Ca4Fe2Mg5 (space group P2/m); ML-r2SCAN meta-GGA; hyperbolic bandwidth: 0.000 eV
AgLa2V3SeI (space group C2/m); ML-r2SCAN+rVV10; V/N: 23.4 Å^3/atom
Ga4GeS7 (space group Pc, no. 7); ML-r2SCAN meta-GGA; negative ratio of transverse to axial strain: 0.237
Y2Pt6Al (space group P21); ML-r2SCAN meta-GGA; daylight transmittance of a 10 nm film: 19.1 %